Estimated by a model fitted to DFT

Calculations on hexagonal BN(0001) on top of PbSe(100) with ML-estimated r2SCAN+rVV10 yield a work of separation of 0.33 J/m².
With ML-estimated r2SCAN+rVV10, we obtain for SrAs(10-10) on top of CaHI(001) a work of separation of 0.33 J/m².
With ML-estimated r2SCAN+rVV10, we obtain for YSe(100) on top of AlB2-type YSi2(11-20) a work of separation of 1.33 J/m².
With ML-estimated r2SCAN+rVV10, we obtain for Ag(111) on LiNbO3(11−20) (lithium niobate structure) (remark: this method failed a lab check: a work of adhesion's change between two substrates) a work of separation of 0.61 J/m².
Calculations on an Al(111)/W2C(101) stack with ML-estimated r2SCAN+rVV10 (remark: this method has passed no lab check, and failed one on pairs that react) yield a work of separation of 3.4 J/m².
With ML-estimated r2SCAN+rVV10, we obtain for NiSi(011) on top of WTe2(001) a work of separation of 0.71 J/m².
Calculations on V3Ge(111) on top of HfTe2(0001) with ML-estimated r2SCAN+rVV10 yield a work of separation of 1.97 J/m².
With ML-estimated r2SCAN+rVV10, we obtain for PtIn2(111) on top of Ti2O3(0001) a work of separation of 1.67 J/m².
With ML-estimated r2SCAN+rVV10, we obtain for IrO2(101) on top of FeB(001) a work of separation of 3.33 J/m².
Calculations on a Ti(0001)/YTaO4(−111) stack with ML-estimated r2SCAN+rVV10 (remark: this method failed a lab check: a work of adhesion's change between two substrates) yield a work of separation of 2.45 J/m².
Calculations on a Hf(0001)/Ta2O5(100) stack with ML-estimated r2SCAN+rVV10 (remark: this method failed a lab check: a work of adhesion's change between two substrates) yield a work of separation of 2.95 J/m².
With ML-estimated r2SCAN+rVV10, we obtain for B(10-11) on top of SeO2(100) a work of separation of 2.92 J/m².
With ML-estimated r2SCAN+rVV10, we obtain for R32 Ni3Se2(10-11) on Fm-3m BaO(100) (remark: this method failed a lab check: work of separation) a work of separation of 0.5 J/m².
With ML-estimated r2SCAN+rVV10, we obtain for P6222 NbGe2(0001) on Pm-3m ScRh3(111) a work of separation of 4.32 J/m².
With ML-estimated r2SCAN+rVV10, we obtain for PbBi2S4(001) on top of rhombohedral Al2O3(0001) a work of separation of 0.86 J/m².
Calculations on Sn(110) on top of Ba3In2O6(001) with ML-estimated r2SCAN+rVV10 (remark: this method failed a lab check: work of separation) yield a work of separation of 0.78 J/m².
Calculations on VB2(10-12) on top of TiRu(100) with ML-estimated r2SCAN+rVV10 yield a work of separation of 5.45 J/m².
Calculations on P-6m2 ZrTe(11-20) on Fm-3m ThO2(110) with ML-estimated r2SCAN+rVV10 (remark: this method failed a lab check: work of separation) yield a work of separation of 0.88 J/m².
With ML-estimated r2SCAN+rVV10, we obtain for HfN(100) on top of MoSi2(110) a work of separation of 2.6 J/m².
Calculations on LaPb3(110) on top of MgCl2(0001) with ML-estimated r2SCAN+rVV10 (remark: this method failed a lab check: work of separation) yield a work of separation of 0.23 J/m².
With ML-estimated r2SCAN+rVV10, we obtain for Na2O(110) on top of CaF2(110) a work of separation of 1.55 J/m².
With ML-estimated r2SCAN+rVV10, we obtain for MgCN2(01-12) on top of CdP2(010) a work of separation of 0.35 J/m².
With ML-estimated r2SCAN+rVV10, we obtain for Er(0001) on top of AlN(0001)A (remark: this method failed a lab check: work of separation) a work of separation of 3.72 J/m².
Calculations on orthorhombic SrZrO3(001) on top of CsHgF3(110) with ML-estimated r2SCAN+rVV10 yield a work of separation of 1.58 J/m².